TaIr contact to diamond(001) | ML-r2SCAN with HSE06 band edges (remark: this method failed a lab check) | electron barrier 4.22 eV
rhombohedral HfZnGa6 intermetallic in R3m | ML-r2SCAN+rVV10 | bulk modulus 87 GPa
lanthanum oxide (0001) [P-3m1]/rubidium phosphide (10-10) [P63/mmc] interface | ML-r2SCAN+rVV10 (remark: this method failed a lab check) | work of separation 0.30 J/m²
monoclinic MnCu4Sn3Te6Se4 in Cc, (011)-oriented surface | ML-r2SCAN+rVV10 | surface energy 0.46 J/m²